Properties predicted by machine learning for materials that may not exist (not first-principles results)

We ran ML-r2SCAN meta-GGA on the Zn_Si + Si_Zn antisite pair in ZnGa2SiN4 (space group Pmn2_1) (charge: 0) and found that its close anti-site pair energy is 2.42 eV.
We ran ML-r2SCAN meta-GGA on the Nb_Te + Te_Nb antisite pair in Nb13TePbSe20 (space group Pmm2) (charge: 0) and found that its close anti-site pair energy is 3.86 eV.
When the Hf_Ge + Ge_Hf antisite pair in Hf3Ge2 (space group P4/mbm) (charge: 0) is calculated with ML-r2SCAN meta-GGA, the close anti-site pair energy is 4.55 eV.
We ran ML-r2SCAN meta-GGA on the Fe_Ga + Ga_Fe antisite pair in FeGa2O(SeO3)3 (space group Pmna) (charge: 0) and found that its close anti-site pair energy is 0.27 eV.
We ran ML-r2SCAN meta-GGA on the Pm_Th + Th_Pm antisite pair in PmTh2Pt (space group Cmcm) (charge: 0) and found that its close anti-site pair energy is 0.04 eV.
We ran ML-r2SCAN meta-GGA on the Co_Mn + Mn_Co antisite pair in Co2MnGa (space group Pc) (charge: 0) and found that its close anti-site pair energy is -0.09 eV.
We ran ML-r2SCAN+rVV10 on the P_S + S_P antisite pair in PoP2S7 (space group Fddd) (charge: 0) and found that its close anti-site pair energy is 3.04 eV.
We ran ML-r2SCAN meta-GGA on the Si_Nb + Nb_Si antisite pair in NbSi2 (space group P6_222) (charge: 0) and found that its close anti-site pair energy is 4.93 eV.
When the C_Ge + Ge_C antisite pair in GeC (space group P3m1) (charge: 0) is calculated with ML-r2SCAN meta-GGA, the close anti-site pair energy is 4.94 eV.
When the Rh_As + As_Rh antisite pair in CaRh2As2 (space group I4/mmm) (charge: 0) is calculated with ML-r2SCAN meta-GGA, the close anti-site pair energy is 2.33 eV.
When Pd and Rb on each other's sites in Rb2YPd5As2 (space group Cmcm) (charge: 0) is calculated with ML-r2SCAN meta-GGA, the close anti-site pair energy is 2.49 eV.
We ran ML-r2SCAN meta-GGA on Cu and Nb on each other's sites in CuNbF6 (space group R-3) (charge: 0) and found that its close anti-site pair energy is 2.37 eV.
We ran ML-r2SCAN meta-GGA on the Au_P + P_Au antisite pair in Ba2AuP (space group Fm-3m) (charge: 0) and found that its close anti-site pair energy is 0.78 eV.
When the Al_O + O_Al antisite pair in La2Au4O3Al (space group P-4m2) (charge: 0) is calculated with ML-r2SCAN meta-GGA, the close anti-site pair energy is 6.65 eV.
We ran ML-r2SCAN meta-GGA on the Bi_Si + Si_Bi antisite pair in Bi4Si3O12 (space group I-43d) (charge: 0) and found that its close anti-site pair energy is 3.11 eV.
When the Se_Hf + Hf_Se antisite pair in Ba2Hf3Se8 (space group C2/m) (charge: 0) is calculated with ML-r2SCAN+rVV10, the close anti-site pair energy is 4.85 eV.
When Co and Zn on each other's sites in Ba2CoZn3Al4 (space group P-4m2) (charge: 0) is calculated with ML-r2SCAN meta-GGA, the close anti-site pair energy is -0.14 eV.
When Be and Rh on each other's sites in BeRhO3 (space group Cmcm) (charge: 0) is calculated with ML-r2SCAN meta-GGA, the close anti-site pair energy is 2.00 eV.
When the Y_Sr + Sr_Y antisite pair in Sr2YCoRh2 (space group P2_1/m) (charge: 0) is calculated with ML-r2SCAN meta-GGA, the close anti-site pair energy is 0.38 eV.
When the Os_Mg + Mg_Os antisite pair in Os2Mg (space group Pnma) (charge: 0) is calculated with ML-r2SCAN meta-GGA, the close anti-site pair energy is 1.67 eV.
We ran ML-r2SCAN meta-GGA on the Ga_Rh + Rh_Ga antisite pair in CaRhGa2 (space group Cmcm) (charge: 0) and found that its close anti-site pair energy is 1.17 eV.
When the Pt_Zn + Zn_Pt antisite pair in ZnPtI6 (space group R-3) (charge: 0) is calculated with ML-r2SCAN meta-GGA, the close anti-site pair energy is 0.96 eV.
When Be and P on each other's sites in BeP2 (space group C2/c) (charge: 0) is calculated with ML-r2SCAN meta-GGA, the close anti-site pair energy is 2.91 eV.
When the Mg_Zr + Zr_Mg antisite pair in MgZrO3 (space group Pnma) (charge: 0) is calculated with ML-r2SCAN meta-GGA, the close anti-site pair energy is 0.97 eV.